ML-DFT-r2SCAN gives tetragonal Mg2GeZrN4 (space group I-4) an ε(0) of 10.4.
ML-DFT-r2SCAN predicts that amorphous Sc51As49 oxide (remark: a learned potential made the glass) has a formation energy per atom (ΔEf) of -2.72 eV/atom.
ML-r2SCAN+rVV10 predicts that triclinic Rb2AgVTe4 (space group P-1) (at T = 300 K) has a lattice thermal conductivity κ_pure of isotopically pure material of 0.322 W/m·K.
ML-DFT-r2SCAN gives PbBeGeO4 (space group Cm) a K0 of 75 GPa.
ML-DFT-r2SCAN gives trigonal Mn2Ni3Ga (space group P-3m1) a shear modulus of 62 GPa.
ML-DFT-r2SCAN predicts that triclinic Sr4(HF2)(PF6)3F4 (space group P1) has a CBM effective mass of 0.75 m0.
ML-HSE06 + SOC predicts that In0.125Al0.5625Ga0.3125Sb/In0.625Al0.375As0.875Sb0.125 on GaSb(001) (remark: this method failed a lab check) has a conduction band offset Ec(In0.625Al0.375As0.875Sb0.125) − Ec(In0.125Al0.5625Ga0.3125Sb) of -0.93 eV.
ML-GW (G0W0 from r2SCAN) predicts that trigonal Sc3Sn3MoO11 (space group P321) has an estimated bandgap of 2.12 eV.